Estimated by a model fitted to DFT

theta-Al2O3, nearest-neighbour configuration of Mg on the Al sublattice and one Cl atom in an interstitial position
functional: ML-estimated HSE06
remark: shallow levels aren't counted
distance of the +2/+1 level below the conduction band: 6.42 eV